Machine-learning estimates for known or invented materials (not calculations):

At the ML-r²SCAN+rVV10 with HSE06 band edges level, monolayer MoSi2N4 on TiS2 (remark: this method failed a lab check) shows a barrier height ΦBn of 1.9 eV.

According to ML-r²SCAN+rVV10 with HSE06 band edges, ML InSe/Mo(110) (remark: this method failed a lab check) has a barrier height ΦBn of 1.0 eV.

According to ML-r²SCAN+rVV10 with HSE06 band edges, ML BiOCl/WSi2(110) (remark: this method failed a lab check) has a barrier height ΦBn of -0.4 eV.

According to ML-r²SCAN+rVV10 with HSE06 band edges, ML arsenene/ZrTe2 (remark: this method failed a lab check) has a barrier height ΦBn of 1.4 eV.

According to ML-r²SCAN+rVV10 with HSE06 band edges, ML MoSSe (S side down)/Pb(111) (remark: this method failed a lab check) has a barrier height ΦBn of 0.2 eV.

According to ML-r²SCAN+rVV10 with HSE06 band edges, ML ZrS2/HfSiS (remark: this method failed a lab check) has a barrier height ΦBn of 0.3 eV.

According to ML-r²SCAN+rVV10 with HSE06 band edges, ML SnSe2/Mo(110) (remark: this method failed a lab check) has a barrier height ΦBn of 0.5 eV.

At the ML-r²SCAN+rVV10 with HSE06 band edges level, ML WS2/Zr(0001) (remark: this method failed a lab check) shows a barrier height ΦBn of 0.8 eV.

At the ML-r²SCAN+rVV10 with HSE06 band edges level, ML HfSe2/IrO2(110) (remark: this method failed a lab check) shows a barrier height ΦBn of 0.9 eV.

At the ML-r²SCAN+rVV10 with HSE06 band edges level, ML Bi2Te3/1T-TaSe2 (remark: this method failed a lab check) shows a barrier height ΦBn of -0.1 eV.

At the ML-r²SCAN+rVV10 with HSE06 band edges level, ML MoSSe (S side down)/Tl(0001) (remark: this method failed a lab check) shows a barrier height ΦBn of 0.2 eV.

According to ML-r²SCAN+rVV10 with HSE06 band edges, ML MoSSe (Se side down)/WSi2(110) (remark: this method failed a lab check) has a barrier height ΦBn of 0.7 eV.

According to ML-r²SCAN+rVV10 with HSE06 band edges, ML SnS2/In(101) (remark: this method failed a lab check) has a barrier height ΦBn of 0.2 eV.

At the ML-r²SCAN+rVV10 with HSE06 band edges level, ML SnO/Rh(100) (remark: this method failed a lab check) shows a barrier height ΦBn of 2.1 eV.

At the ML-r²SCAN+rVV10 with HSE06 band edges level, ML SnS/W(111) (remark: this method failed a lab check) shows a barrier height ΦBn of 0.8 eV.

At the ML-r²SCAN+rVV10 with HSE06 band edges level, ML WSi2N4/TaS2 (remark: this method failed a lab check) shows a barrier height ΦBn of 2.4 eV.